Estimated by a model fitted to DFT

formula & symmetry & system & functional & result \\
\hline
rutile germanium dioxide & P4_2/mnm, No. 136 & F–K defect pair (F(O)–K(i)) & ML-estimated hybrid DFT (HSE06) & binding energy (positive if they attract) (between neutral defects) -0.07 eV \\
wurtzite gallium nitride & P6_3mc, No. 186 & Br–Be defect pair (Br(N)–Be(i)) & ML-predicted hybrid DFT (HSE06) & binding energy (positive if they attract) (Fermi level at the conduction band's bottom) 0.52 eV \\
α-alumina & - & C–Cu defect pair (C(Al)–Cu(i)) & estimated hybrid DFT (HSE06) & binding energy (positive if they attract) (C_Al(-3) + Cu_i(+1) → C_Al–Cu_i(-2)) 4.01 eV \\
β-silicon carbide & - & C–Ru defect pair (CSi–RuC) & ML-hybrid DFT (HSE06) & binding energy (positive if they attract) (C_Si(0) + Ru_C(+2) → C_Si–Ru_C(+2)) 2.17 eV \\
wurtzite aluminum nitride & P6_3mc, No. 186 & P–N defect pair (P(N)–N(i)) & ML-predicted hybrid DFT (HSE06) & binding energy (positive if they attract) (Fermi level at mid-gap) 0.63 eV \\
monoclinic hafnium oxide & - & Ni–Ta defect pair (NiHf–TaHf) & ML-hybrid DFT (HSE06) & binding energy (positive if they attract) (Ni_Hf(-3) + Ta_Hf(-1) → Ni_Hf–Ta_Hf(-4)) -0.19 eV \\
cassiterite (tin dioxide) & - & W–vacancy defect pair (WSn–VSn) & ML-predicted hybrid DFT (HSE06) & binding energy (positive if they attract) (W_Sn(+2) + v_Sn(-1) → W_Sn–v_Sn(+1)) 2.53 eV \\
CuAu-type In0.5Ga0.5As & - & defect pair of a bromine-for-arsenic substitution and a carbon-for-gallium substitution, an ordered alloy & ML-estimated hybrid DFT (HSE06) & binding energy (positive if they attract) (Fermi level at mid-gap) -0.35 eV \\
ZnTe & F-43m & O on Te's site next to Ta on Zn's site & ML-hybrid DFT (HSE06) & binding energy (positive if they attract) (O_Te(0) + Ta_Zn(-1) → O_Te–Ta_Zn(-1)) 0.45 eV \\
wurtzite ZnO & P63mc & Ga on O's site next to Na on Zn's site & surrogate hybrid DFT (HSE06) & binding energy (positive if they attract) (Ga_O(+3) + Na_Zn(-1) + h⁺ → Ga_O–Na_Zn(+3)) 2.89 eV \\
2H-tungsten disulfide & - & Hf–F defect pair (Hf(W)–F(i)) & ML-predicted hybrid DFT (HSE06) & binding energy (positive if they attract) (between neutral defects) 0.51 eV \\
diamond cubic silicon & - & Ge–Cl defect pair (Ge(Si)–Cl(i)) & ML-predicted hybrid DFT (HSE06) & binding energy (positive if they attract) (Fermi level at the conduction band's bottom) -0.05 eV \\
InGaZnO4 & P2/m & Zn on Ga's site next to Zr on Ga's site, an ordered alloy & ML-predicted hybrid DFT (HSE06) & binding energy (positive if they attract) (Fermi level at mid-gap) 0.51 eV \\
anatase TiO2 & I41/amd & K on Ti's site next to Zr on Ti's site & estimated hybrid DFT (HSE06) & binding energy (positive if they attract) (between neutral defects) 0 eV \\
alpha-quartz silica & - & Cu–Cu defect pair (CuSi–CuSi) & ML-predicted hybrid DFT (HSE06) & binding energy (positive if they attract) (Cu_Si(-1) + Cu_Si(0) → Cu_Si–Cu_Si(-1)) 1.83 eV \\
hexagonal lanthanum oxide & - & F–Mg defect pair (FO–MgLa) & ML-estimated hybrid DFT (HSE06) & binding energy (positive if they attract) (between neutral defects) 4.66 eV \\